Surrogate-model predictions

Within ML-estimated r2SCAN+rVV10, tetragonal TiAl3(001) deposited on chalcopyrite CuInTe2(110) (remark: this method failed a lab check: work of separation) is found to have an ideal work of separation of 1.7 J m⁻².
Within ML-estimated r2SCAN+rVV10, rhombohedral Bi(0001) deposited on cubic Co2MnGa(110) is found to have an ideal work of separation of 1.2 J m⁻².